Estimated by a model fitted to DFT

When the P3̄m1 PtSe₂(0001)/R3̄c InF₃(0001) interface is calculated with estimated r²SCAN+rVV10 (remark: this method failed a lab check: work of separation), the work of separation per unit area is 0.19 J/m².

We ran estimated r²SCAN+rVV10 on the Fm3̄m Cu(100)/I4̄ Cu₂ZnSnS₄(001) interface (remark: this method failed a lab check: work of separation) and found that its work of separation per unit area is 1.6 J/m².

When Mo(110) on a RuO₂(100) substrate is calculated with estimated r²SCAN+rVV10 (remark: this method has passed no lab check, and failed one on pairs that react), the interface separation energy is 4.25 J/m².

When the R3̄m PdCoO₂(011̄5)/P2₁/m Nb₂Se₃(101̄) interface is calculated with estimated r²SCAN+rVV10, the work of separation per unit area is 1.32 J/m².

When the Fd3̄m Fe₃O₄(100)/Pmmm KAuO₂(010) interface is calculated with estimated r²SCAN+rVV10 (remark: this method failed a lab check: work of separation), the work of separation per unit area is 0.55 J/m².

When the Fd3̄m PrMg₂(110)/Cmcm DyCl₃(001) interface is calculated with estimated r²SCAN+rVV10 (remark: this method failed a lab check: work of separation), the work of separation per unit area is 1.19 J/m².

We ran estimated r²SCAN+rVV10 on the P6₃22 BaAl₂O₄(0001)/P4₂/mnm GeO₂(101) interface and found that its work of separation per unit area is 2.01 J/m².

When the P6₃/mmc Ta₂GaC(0001)/Cmcm ZrTe₅(021) interface is calculated with estimated r²SCAN+rVV10, the work of separation per unit area is 2.32 J/m².